Compound  Symmetry  Theory  Atomisation energy per atom [eV/atom]
Fe10Cu3Mg2  I4/mmm, #139  ML-r²SCAN  4.03
BaSr2Fe2GeS8  Cc, #9  ML-r2SCAN+rVV10  4.56
La2UTe3O12  R-3m, #166  ML-r²SCAN  5.31
Sr3Be2WSi2O12  I41/acd, #142  ML-r²SCAN  6.28
ZnHfN  P4/nmm, #129  ML-r2SCAN+rVV10  5.56
Cu2Ga2SeS3  C2, #5  ML-r2SCAN+rVV10  3.94
Cs2RbSr12Y3As12  I-4, #82  ML-r²SCAN  3.61
Ca6La3YZr6  P4/m, #83  ML-r²SCAN  3.81
Ti2NbPt  Ama2, #40  ML-r²SCAN  6.04
Ba4SnSb  I41/amd, #141  ML-r²SCAN  3.24
Ba3BiTe2Sb9  P-3m1, #164  ML-r²SCAN  3.01
Sr5Te4S  I4/mmm, #139  ML-r2SCAN+rVV10  4.36